# Values estimated by a neural network for materials that may not exist (not first-principles results)

With ML-r2SCAN, we obtain for the (001) surface of MgThSe3 [Cmcm] an ionization potential of 5.83 eV.
Calculations on silicon zirconium oxynitride glass (Zr/(Si+Zr) = 0.38, N/(N+O) = 0.23) with ML-r2SCAN (remark: a learned potential made the glass) yield a static dielectric constant of 10.6.
With ML-r²SCAN+rVV10, we obtain for amorphous Cu51Al36Nb13 oxide (remark: a learned potential made the glass) a formation energy of -2.29 eV/atom.
With ML-r²SCAN+rVV10 with HSE06 band edges, we obtain for hexagonal AlB₂ (0001) deposited on paraelectric BaAl₂O₄ (0001) (remark: this method failed a lab check) an electron barrier of 1.55 eV.
With ML-r2SCAN, we obtain for the (0 1 0) facet of O₂₄PdSn₅Sr₁₂ [#2] an ionization potential of 3.87 eV.
Calculations on NaSm3SiS7 [P63] with ML-r2SCAN yield an electronic permittivity by r2SCAN of 6.26.
Calculations on a neutral yttrium monovacancy (V_Y) in Ag₂RhY [#63] (yttrium-rich environment) with ML-r2SCAN yield a defect formation energy of 3.77 eV.
With ML-r²SCAN+rVV10, we obtain for BL NbON₂ (remark: this method failed a lab check) a work of separation of 0.431 J/m².
Calculations on an arsenic-on-aluminum antisite defect (As_Al) in Al₂As₄Ca₃ [#15] with ML-r²SCAN with HSE06 band edges (remark: further charges may be stable) yield a transition level above valence band (+1/0) of 0.28 eV.
With ML-r2SCAN, we obtain for the (001) surface of Li3BaCaPN4 [P21] a surface energy of 0.84 J/m².
Calculations on bowieite (dirhodium trisulfide) with ML-HSE06 yield a predicted band gap of 1.15 eV.
With ML-r²SCAN+rVV10, we obtain for a Rh (111) coating on TaN-terminated TaN (11−21) (ε-TaN structure) (remark: this method failed a lab check) a work of separation of 3.96 J/m².
With ML-HSE06+D3, we obtain for PbBi4S7 [P-3m1] a predicted band gap of 1.11 eV.
With ML-r2SCAN, we obtain for the (1 0 2) facet of CaCuFTe [#129] (from the bulk band edges) an ionization potential of 3.96 eV.
With ML-HSE06 + SOC, we obtain for the In₀.₅Al₀.₅As₀.₇₅Sb₀.₂₅/In₀.₀₆₂₅Ga₀.₉₃₇₅P₀.₀₆₂₅Sb₀.₉₃₇₅ interface, coherently strained to (001)-oriented GaSb (remark: this method failed a lab check) a hole barrier from the first layer into the second of -0.53 eV.
Calculations on FrRb₃S₂ [#5] with ML-r²SCAN+rVV10 yield a mean electron mass of 0.34 electron masses.